Within ML-r2SCAN+rVV10 with HSE06 band edges, rhombohedral SrCN₂(01-12)/SiO₂(110) (I-42d) is found to have a valence offset (film less substrate) of 3.18 eV. A Pu monovacancy in Rb₃La₂PuS₆ (space group P-42m) was studied in ML-HSE06 (remark: further charges may be stable), where its transition level above valence band (0/-1) equals 0.86 eV. Within ML-HSE06 + spin-orbit coupling, the GaP₀.₈₇₅As₀.₁₂₅–In₀.₃₇₅Ga₀.₆₂₅As₀.₇₅Sb₀.₂₅ heterointerface, strained to AlAs₀.₅₆₂₅Sb₀.₄₃₇₅ (001) (remark: this method failed a lab check) is found to have an electron barrier from the first layer into the second of -0.23 eV. Ta2NiC (space group P63/mmc) was studied in ML-r2SCAN, where its mean linear thermal expansion at 300 K equals 6.7 ppm/K. Within ML-r2SCAN with HSE06 band edges, the LaOs₂/BP(110) contact (remark: this method failed a lab check) is found to have an electron barrier of 1.27 eV. Within ML-r2SCAN, La₃NiSi₃ (20-3) (space group C2/m) is found to have a work function of 2.60 eV. the a-SiO₂/a-HfO₂ heterostructure with a ternary oxide interlayer of 75 cation% Ti and 25 cation% Ge was studied in ML-r2SCAN (remark: a learned potential made the glass; this method failed a lab check; the HfO2 is largely crystalline), where its threshold shift equals -0.081 V. Within ML-DD-RSH-CAM, interstitial H in MgTiO₃ (space group R-3) (remark: further charges may be stable) is found to have a transition level above valence band (+1/0) of 4.92 eV. Within an ML model of the study of a defect (r2SCAN, against HSE06's band edges, with one trapped carrier's self-interaction removed), interstitial H in CaBe7O8 (space group Cm) (remark: further charges may be stable) is found to have a defect's formation energy in mid-gap, under the growth that favours it of 1.79 eV. Within ML-r2SCAN+rVV10 with HSE06 band edges, cubic BaS(100)/rhombohedral IrF₃(10-14) is found to have a valence offset (film less substrate) of -0.19 eV. Within ML-r2SCAN, AuSb2 on GaN(000-1) is found to have an interface energy of 1.47 J/m². La₂V₃GeSe₇ (space group P4₂) was studied in ML-r2SCAN+rVV10, where its bulk modulus equals 68 GPa. Within ML-HSE06, RbTi2O4F (space group Pna21) is found to have a predicted band gap of 4.65 eV. Al₅Te₄ (space group I4/m) was studied in ML-r2SCAN, where its mean linear thermal expansion at 300 K equals 14.9 ppm/K. Within ML-r2SCAN, Na2PtCuSn2 (space group Cccm) is found to have a plasma frequency of 4.26 eV. A Mn dopant on an Y site in YMoN₃ (space group P2₁/m) (in the growth environment that most promotes this defect) was studied in ML-r2SCAN with HSE06 band edges (remark: further charges may be stable), where its formation energy with Fermi level in mid gap equals 2.17 eV. Within ML-HSE06, CaCoCuSe₄O₁₄ (space group P-1) is found to have an electronic permittivity of 3.12. BZrON glass (38.4 at.% B, 5.2 at.% Zr, 33.3 at.% O and 23.1 at.% N) was studied in ML-r2SCAN (remark: a learned potential made the glass), where its static dielectric constant equals 6.18. C₁₄H₁₃NO₆Zn (space group P-1) was studied in ML-r2SCAN+rVV10, where its mean electron effective mass equals 7.9 electron masses. tin zirconium silicon boron oxide glass (Zr/(Sn+Zr+Si+B) = 0.25, Si/(Sn+Zr+Si+B) = 0.21, B/(Sn+Zr+Si+B) = 0.1) was studied in ML-r2SCAN (remark: a learned potential made the glass), where its static dielectric constant equals 12.4. Within ML-r2SCAN+rVV10 with HSE06 band edges, Fm-3m TiC(100) on Pbam Ca2SnO4(010) (remark: this method failed a lab check) is found to have an electron barrier of 1.36 eV. Within ML-HSE06, SrMnP₂O₇ (10-2) (space group P2₁/c) (from the bulk band edges) is found to have an ionization potential of 6.40 eV. Within ML-r2SCAN+rVV10 with HSE06 band edges, trigonal SrMg₂Sb₂(10-11)/cubic Mg₂Sn(111), coincidence cell 2 is found to have a valence offset (film less substrate) of -0.77 eV. BaPd(PO₄)₂ (space group P-3) was studied in ML-r2SCAN, where its mean electron effective mass equals 11.4 electron masses.